Rough figures, taken from calculations and perturbed at random

| compound | symmetry | system | functional | remark | result |
|---|---|---|---|---|---|
| monoclinic HfO2 | - | La_Hf-Mg_Hf pair | approximate HSE06 | the host may rearrange around La_Hf–Mg_Hf(+2); the host may rearrange around La_Hf(+2); the host may rearrange around Mg_Hf(+2) | binding energy with the Fermi level at the host's own trapped hole's level 0.43 eV |
| HfZrO4 | Pc | V_O vacancy paired with a V_Zr vacancy, an ordered alloy | approximate HSE06 | v_Zr can rearrange into a lower defect | fixed-charge binding energy for v_O(+2) + v_Zr(-4) → v_O–v_Zr(-2) 3.05 eV |